# Surrogate-model predictions for possibly hypothetical materials (not calculations)

formula	space group	case	theory	remark	result
tetragonal AcLiOI<sub>2</sub>	P4/nmm	Ac self-interstitial	ML-r2SCAN with HSE06 band edges	further charges may be stable	transition level above valence band (+1/0) 3.86 eV
tetragonal Mg<sub>7</sub>Ag<sub>16</sub>TlO<sub>32</sub>	I-4	-	ML-r2SCAN meta-GGA	-	bulk modulus 136 GPa